Rough figures, taken from calculations and perturbed at random

{"formula": "m-hafnium(IV) oxide", "case": "La on the Hf site paired with S on the O site (La_Hf–S_O)", "xc": "approximate HSE06", "remark": "a level of La_Hf–S_O may be missing", "binding energy of the complex (isolated defects minus complex) for La_Hf¹⁻ + S_O²⁺ -> (La_Hf–S_O)¹⁺ [eV]": 1.08}
{"formula": "corundum (aluminum(III) oxide)", "case": "Ti on the Al site paired with Zr on the Al site (Ti_Al–Zr_Al)", "xc": "approximate HSE06", "binding energy of the complex (isolated defects minus complex) for Ti_Al¹⁻ + Zr_Al¹⁻ -> (Ti_Al–Zr_Al)²⁻ [eV]": 0.79}
{"formula": "4H-carborundum", "sg": "P6₃mc", "case": "B on the Si site paired with O in an interstitial position (B_Si–Oᵢ)", "xc": "approximate HSE06", "remark": "B_Si–O_i can rearrange into a lower defect", "binding energy of the complex (isolated defects minus complex) for B_Si¹⁻ + Oᵢ¹⁺ -> (B_Si–Oᵢ)⁰ [eV]": 1.81}